README: all listed values are machine-learned estimates of what the stated method would give and should not be cited as calculations or measurements. Some random noise has been added.

Next is the Ag(001)/rock salt-type TiN(110) junction incorporating C at 11.9 atoms per nm² (remark: this method has passed no lab check, and failed one on pairs that react), where surrogate r2SCAN+rVV10 puts the relaxed separation energy per unit area at 1.5 J/m².
For the interface between Ta(110) and MgO(110) (rock salt structure) containing B impurities at 5.7e14 cm⁻² (remark: this method failed a lab check: a work of adhesion's change between two substrates), the film-substrate work of separation (including relaxation, with the impurity remaining on the surface where it is more stable) at the surrogate r2SCAN+rVV10 level of theory is about 2.7 J/m2.
If you need the binding energy (neutral pair relative to its separate neutral parts, positive if bound) for the nearest-neighbour pair of Pd at an interstitial site and a single Ti interstitial in HfSiO4 (I41/amd), surrogate HSE06 gives 1.7 eV.
Within surrogate r2SCAN+rVV10, the film-substrate work of separation (including relaxation, with the impurity remaining on the surface where it is more stable) for Ni(111) deposited over 3.0e14 Si atoms per square centimetre on BaF2(111) (fluorite structure) (remark: this method failed a lab check: a work of adhesion's change between two substrates) comes to 0.55 J/m2.
What does surrogate HSE06 give for the defect-pair binding energy of the nearest-neighbour configuration of the Co_i defect and an interstitial C atom in SiGe (F-43m) (remark: all defects neutral)? about 1.22 eV.
Property: relaxed interfacial work of separation; system: the Ir(111)/BaO-ended BaSnO3(001) (cubic perovskite structure) interface after the addition of 2.0 atoms of C per square nanometre (remark: not checked against measurements); surrogate r2SCAN value: about 1.12 J/m².
In this work, the segregation energy (minimum dopant energy over interface sites minus its energy within the semiconductor) for the Nb_i defect at the interface that Si(111) forms with Zn (remark: an idealized interface) at the surrogate r2SCAN level is about -1.8 eV.
